Estimated by a model fitted to DFT

| crystal | functional | remark | W$_{sep}$ [J m-2] |
|---|---|---|---|
| Cr(110) on MoO3(100) (molybdite structure) | ML-r2SCAN+rVV10 | this method failed a lab check: a work of adhesion's change between two substrates | 2.3 |
| P63/mmc Zr(10-10) on Pnma Ru2Si(010) | ML-r2SCAN+rVV10 | - | 4.6 |
| W(110) [Pm$\bar{3}$n] deposited on tetragonal BaNb$_7$O$_9$(001) | ML-r2SCAN+rVV10 | - | 2.1 |
| W(111) [Im$\bar{3}$m] deposited on cubic Nb(110) | ML-r2SCAN+rVV10 | - | 4.9 |